Surrogate-model predictions

Task: estimate the surrogate HSE06 result for mobile interstitial Sb in charge state +1 in Si3N4 (β-phase).
Answer: migration barrier 0.12 eV

Task: estimate the ML-HSE06 result for diffusing Mn interstitials [0] in SiC (F-43m) (3C).
Answer: energy barrier for diffusion (excluding formation) 2.41 eV

Q: What does ML-predicted r2SCAN give for vacancy-mediated tungsten diffusion in GeO2 (P42/mnm) (rutile, on Ge's site, paired with a vacancy of Ge, charge -2)?
A: The diffusion barrier is 3.31 eV.

Task: estimate the surrogate r2SCAN result for Li migration by the vacancy mechanism in C (Fd-3m) (diamond-cubic, on C's site, paired with a vacancy of C, charge -3).
Answer: energy barrier for diffusion (excluding formation) 6.48 eV

Q: What does ML-r2SCAN give for C migration by the vacancy mechanism in ZnTe (F-43m) (zinc-blende, on Te's site, paired with a vacancy of Te, charge -2)?
A: The rate-limiting migration barrier is 2.04 eV.

Task: estimate the ML-predicted r2SCAN result for the +3 state of interstitially diffusing Mn in CdTe (zinc-blende).
Answer: migration barrier 0.81 eV

Q: What does ML-predicted HSE06 give for interstitially diffusing Te in the +2 charge state in CaF2 (fluorite-type)?
A: The migration barrier is 1.58 eV.

Task: estimate the ML-estimated r2SCAN result for Ge(i)(+4) in tetragonal ZrO2.
Answer: energy barrier for diffusion (excluding formation) 2.46 eV

Task: estimate the surrogate r2SCAN result for vacancy-mediated iodine diffusion in La2O3 (P-3m1) (hexagonal, on O's site, paired with a vacancy of O, charge +3).
Answer: long-range migration barrier 2.12 eV

Q: What does surrogate HSE06 give for Si(i), q = +2 in AlAs (zinc-blende)?
A: The rate-limiting migration barrier is 1.11 eV.

Q: What does ML-predicted r2SCAN give for mobile interstitial N in charge state -3 in HfO2 (polar orthorhombic)?
A: The energy barrier for diffusion (excluding formation) is 1.29 eV.

Q: What does estimated r2SCAN give for W in interstitial configuration in charge state +2 in SrTiO3 (I4/mcm) (tetragonal)?
A: The energy barrier for diffusion (excluding formation) is 1.86 eV.

Q: What does estimated r2SCAN give for interstitial He in Rh (Fm-3m) (fcc)?
A: The migration enthalpy is 0.37 eV.

Q: What does ML-predicted HSE06 give for the +1 state of mobile interstitial Sb in hafnon, HfSiO4?
A: The rate-limiting migration barrier is 0.73 eV.

Q: What does estimated r2SCAN give for mobile interstitial Cu in charge state 0 in BAs (F-43m) (zinc-blende)?
A: The long-range migration barrier is 1.07 eV.

Task: estimate the ML-predicted HSE06 result for vacancy-mediated P_Y (V_Y partner) with charge -1 in rhombohedral YOF.
Answer: migration barrier 3.09 eV

Q: What does estimated r2SCAN give for the W_Zn-V_Zn pair [-3] in ZnS (zinc-blende)?
A: The migration barrier is 1.67 eV.

Q: What does ML-estimated r2SCAN give for interstitial W atoms [+2] in bixbyite In2O3?
A: The migration energy is 1.7 eV.

Q: What does ML-HSE06 give for the F interstitial, q = -1 in rutile TiO2?
A: The migration barrier is 0.61 eV.

Task: estimate the estimated HSE06 result for substitutional W on the Zn sublattice diffusing with a Zn vacancy in charge state 0 in zinc-blende ZnSe.
Answer: activation energy for migration 2.01 eV

Task: estimate the ML-estimated r2SCAN result for F atom at an interstitial site, q = +1 in Sc2O3 (bixbyite).
Answer: diffusion barrier 2.16 eV

Q: What does ML-predicted r2SCAN give for Ge migration by the vacancy mechanism in Au (Fm-3m) (fcc, on Au's site, paired with a vacancy of Au)?
A: The activation energy for migration is 0.54 eV.

Task: estimate the ML-predicted r2SCAN result for Be hopping via vacancies in SnO2 (P42/mnm) (rutile, on Sn's site, paired with a vacancy of Sn, charge -6).
Answer: migration enthalpy 1.76 eV

Q: What does ML-estimated r2SCAN give for S migration by the interstitial mechanism in Al2O3 (C2/m) (θ-phase, charge +2)?
A: The migration barrier is 0.71 eV.

Task: estimate the surrogate r2SCAN result for Cd_Ga bound to a nearest-neighbour Ga vacancy with charge -4 in GaN (P63mc) (wurtzite).
Answer: energy barrier for diffusion (excluding formation) 2.19 eV

Task: estimate the ML-r2SCAN result for Sn_C with a neighbouring V_C in rock-salt TiC.
Answer: hopping barrier for long-range diffusion 4.9 eV

Q: What does ML-predicted r2SCAN give for As_Ta–V_Ta pair in TaN (P-6m2) (WC-type)?
A: The migration enthalpy is 3.36 eV.

Task: estimate the ML-r2SCAN result for diffusing Pd interstitials in the +1 charge state in zinc-blende GaP.
Answer: kinetic barrier to long-range diffusion 0.35 eV

Q: What does ML-r2SCAN give for interstitial Pd diffusion in InGaAs2 (P-4m2) (ordered zinc-blende, charge +2)?
A: The hopping barrier for long-range diffusion is 0.51 eV.

Q: What does ML-predicted HSE06 give for the Ta interstitial with charge +1 in AlN (P63mc) (wurtzite)?
A: The long-range migration barrier is 1.89 eV.

Task: estimate the estimated r2SCAN result for the 0 state of Cr on interstitial sites in Si (diamond-cubic).
Answer: rate-limiting migration barrier 0.96 eV

Q: What does estimated r2SCAN give for interstitial He diffusion in Ga2O3 (C2/m) (β-phase, charge 0)?
A: The rate-limiting migration barrier is 0.52 eV.